ML estimates for known or invented materials (not simulated directly)

fcc Pt(111)/cubic ScN(100) interface | ML-r²SCAN+rVV10 with HSE06 band edges (remark: this method failed a lab check) | electron barrier 0.23 eV
cubic YPt₃(110)/cubic BaSe(100) interface | ML-r²SCAN+rVV10 with HSE06 band edges (remark: this method failed a lab check) | electron barrier 0.87 eV
hexagonal Ti₅Si₃(101̄0)/orthorhombic Zn₂SnO₄(010) [spinel (110)] interface | ML-r²SCAN+rVV10 with HSE06 band edges (remark: this method failed a lab check) | electron barrier -0.14 eV
ε-Cu₁₅Si₄(110)/orthorhombic Sr₃Sn₂O₇(001) interface, coincidence cell 2 | ML-r²SCAN+rVV10 with HSE06 band edges (remark: this method failed a lab check) | electron barrier 0.80 eV
orthorhombic Ru₅Si₃(110)/spinel Zn₂SiO₄(110) interface | ML-r²SCAN+rVV10 with HSE06 band edges (remark: this method failed a lab check) | electron barrier 1.88 eV
P63/mmc Os(0001) on Ibam SiSe2(100) | ML-r²SCAN+rVV10 with HSE06 band edges (remark: this method failed a lab check) | electron barrier 1.16 eV
hexagonal Mg(0001)/tetragonal AgLaOS(001) interface, coincidence cell 2 | ML-r²SCAN+rVV10 with HSE06 band edges (remark: this method failed a lab check) | electron barrier 1.15 eV
anti-ThCr2Si2-type Gd₂BiO₂(001)/orthorhombic InVO₄(011) interface | ML-r²SCAN+rVV10 with HSE06 band edges (remark: this method failed a lab check; 4f levels left out) | electron barrier 0.74 eV
Fd-3m LaRu2(111) on I-42m Cu2ZnGeS4(110) | ML-r²SCAN+rVV10 with HSE06 band edges (remark: this method failed a lab check) | electron barrier 0.61 eV
bcc Nb(110)/cubic Cs₂TeCl₆(111) interface | ML-r²SCAN+rVV10 with HSE06 band edges (remark: this method failed a lab check) | electron barrier 0.88 eV
P63/mcm Hf5Ge3(10-10) on Fd-3m Lu2Sn2O7(110) | ML-r²SCAN+rVV10 with HSE06 band edges (remark: this method failed a lab check) | electron barrier 0.63 eV
R-3m Bi4Se3(0001) on I41/a CaZnF4(112) | ML-r²SCAN+rVV10 with HSE06 band edges (remark: this method failed a lab check) | electron barrier 2.33 eV
tetragonal TaTe₄(100)/cubic CaO(100) interface | ML-r²SCAN+rVV10 with HSE06 band edges (remark: this method failed a lab check) | electron barrier 4.34 eV
tetragonal TiAlN₂(001) [rock salt (100)]/TiO₂(101) [P4₂/mnm] interface | ML-r²SCAN+rVV10 with HSE06 band edges (remark: this method failed a lab check) | electron barrier 0.48 eV
δ-Ni₂Si(001)/cubic AgCl(100) interface | ML-r²SCAN+rVV10 with HSE06 band edges (remark: this method failed a lab check) | electron barrier 1.10 eV
hexagonal Ru₇B₃(112̄0)/rhombohedral BiFeO₃(112̄0) interface | ML-r²SCAN+rVV10 with HSE06 band edges (remark: this method failed a lab check) | electron barrier 1.35 eV